Approximate values from a learned model for possibly hypothetical materials.

Rh₂Sc₃ [P3̄m1] / ML-r2SCAN meta-GGA / E_form -0.81 eV/atom
PrKTeCl₂ [Pnma] / ML-r2SCAN+rVV10 / E_form -2.22 eV/atom
NiMnMo3O8 [P63mc] / ML-r2SCAN meta-GGA / E_form -1.91 eV/atom
Cd₃Ta₂S₈ [P2₁/c] / ML-r2SCAN+rVV10 / E_form -0.86 eV/atom
WRu3 [P-6m2] / ML-r2SCAN+rVV10 / E_form 0.07 eV/atom
ZnCuNiZr [F4̄3m] / ML-r2SCAN meta-GGA / E_form -0.27 eV/atom
Ni₁₄MnNb [P4/mmm] / ML-r2SCAN meta-GGA / E_form -0.08 eV/atom
Ca₄GdO₁₀B₃ [Cm] / ML-r2SCAN meta-GGA / E_form -3.23 eV/atom